Values estimated by a neural network:

According to ML-r²SCAN, the (100) face of Cu4 In1 Sc5 [P4/mmm, no. 123] has a WF of 3.67 eV.
At the ML-r2SCAN+rVV10 level, ζ-Fe2N-structured Mo2C (101) covered by Ir (111) (remark: this method failed a lab check) shows a W_sep of 4.45 J/m^2.
According to ML-r²SCAN, As1 Cu1 P1 Y1 [Imm2, no. 44] has a predicted bandgap of 0.00 eV.
At the ML-r²SCAN level, the (111) face of Au1 Ca4 Sb3 [Fdd2, no. 43] shows a γ_surf of 0.59 J/m^2.
At the ML-r2SCAN+U, with HSE06's ε∞ level, Mn3 Mo1 O8 [Pm, no. 6] shows an ε(0) of 15.7.
At the ML-r2SCAN+rVV10 level, non-crystalline Zr–Ti–Si–O–N (19.6 at.% Zr, 15.4 at.% Ti, 3.5 at.% Si, 30.8 at.% O and 30.8 at.% N) (remark: a learned potential made the glass) shows a ΔE_form of -2.49 eV atom⁻¹.
At the ML-r2SCAN+rVV10 level, the (111) face of As3 Pd14 Te12 [P4/nmm, no. 129] shows a WF of 4.86 eV.
At the ML-r²SCAN level, Se3 Sr1 Zn2 [Cc, no. 9] shows a mean κ_lat at room temperature with no phonon–isotope scattering (r2SCAN phonon BTE) of 1.02 W/m·K.
According to ML-r2SCAN+rVV10, the (001) face of chalcopyrite silver aluminium telluride (from the bulk band edges) has an ionization energy of 5.64 eV.
At the ML-r2SCAN and r2SCAN+rVV10 level, As1 Bi1 S2 Te1 [R3m, no. 160] shows an ε_inf of 20.2.
According to ML-r2SCAN+rVV10, a body-centered cubic V (110)/α-NaFeO2-type KBiS2 (10-14) stack (remark: this method failed a lab check) has a W_sep of 2.69 J/m^2.
According to ML-r²SCAN, Pd1 Sc3 Sr2 Zn4 [R3m, no. 160] has a modulus of rigidity of 20.7 GPa.
According to ML-r2SCAN+rVV10, amorphous Ti39Cu36Ta25 oxide (remark: a learned potential made the glass) has a mass density of 5.84 g/cm^3.
At the ML-r²SCAN level, non-crystalline La21Hf9.5Al7.6O61.9 (remark: a learned potential made the glass) shows a DC dielectric constant of 21.0.
According to ML-r²SCAN, Ga1 W2 [Fmmm, no. 69] has a B_0 of 244 GPa.
At the ML model of a dielectric-dependent hybrid+SOC level, the interface of BiAlxLu1−xO3 (x = 0.75) with AgNbO3 grown on PbSnO3(001) (remark: this method failed a lab check) shows a ΔE_c (AgNbO3 relative to BiAl0.75Lu0.25O3) of -0.60 eV.
According to ML-r²SCAN, a neutral P monovacancy (VP) in Ce2 P4 W3 [R-3m, no. 166] (P-rich) has a formation energy of 3.23 eV.
At the ML-r²SCAN level, the (100) surface of Sr6In10Bi3P11 [Cm] shows a γ_surf of 0.59 J/m^2.
According to ML-LAK, InAsTe3 [Cmc21] has a predicted bandgap of 0.64 eV.
According to ML-r2SCAN, quasi-harmonic to first order, Cd2GeO4 [I-42d] has a mean linear thermal expansion coefficient at room temperature from r2SCAN of 2.2 10⁻⁶/K.
According to ML-r2SCAN+rVV10 with HSE06 band edges, rhombohedral trifluoride-structured AlF3 (11−20) covered by CoAl (110) has a Schottky barrier height for electrons of 2.31 eV.
According to ML-HSE06+SOC, GaAs/Al0.4375Ga0.5625As on In0.6875Ga0.3125P(001) (remark: this method failed a lab check) has a ΔE_c (Al0.4375Ga0.5625As relative to GaAs) of 0.39 eV.
According to ML-r²SCAN, the (11-22) face of C1 N2 Th2 Y1 [P-3m1, no. 164] has a γ_surf of 1.29 J/m^2.
At the ML-HSE06 level, Mg1 Ni1 O2 [P42/mcm, no. 132] shows a predicted bandgap of 4.89 eV.
According to ML-HSE06, the (0001) surface of Sm2O2Te [P63/m] (from the bulk band edges) (remark: 4f levels left out) has an ionization energy of 5.28 eV.
According to ML-HSE06+SOC, In0.8125Ga0.1875As/ZnSe on In0.8125Ga0.1875P(001) (remark: this method failed a lab check) has a ΔE_c (ZnSe relative to In0.8125Ga0.1875As) of 0.73 eV.
At the ML-r2SCAN+rVV10 level, non-crystalline SiB3.167C12.5 (2.551 g/cm3) (remark: a learned potential made the glass) shows a ΔE_form of 0.50 eV atom⁻¹.
According to ML-r2SCAN+rVV10, a monoclinic Y2Si2O7 (110)/cubic SiGe (110) stack, coincidence cell 2 (remark: this method failed a lab check) has a W_sep of 0.98 J/m^2.
At the ML-r²SCAN level, non-crystalline Te–Ti–O–N (22.9 at.% Te, 14.1 at.% Ti, 40.9 at.% O and 22 at.% N) (remark: a learned potential made the glass) shows a predicted electronic gap counting tail states of 1.73 eV.
According to ML-r²SCAN, Rh1 Ru5 Ti6 [Immm, no. 71] has a formation energy from the elements of -0.85 eV atom⁻¹.
At the ML-r2SCAN+rVV10 with HSE06 band edges level, the tetragonal CoPt (001)/defect chalcopyrite ZnIn2Te4 (100) contact (remark: this method failed a lab check) shows a Schottky barrier height for electrons of 1.06 eV.
According to ML-r2SCAN with HSE06's shift, non-crystalline Ta17.3Ga13.1Ti2.3O67.4 (remark: a learned potential made the glass; this method failed a lab check) has a predicted Tauc-plot optical bandgap of 4.66 eV.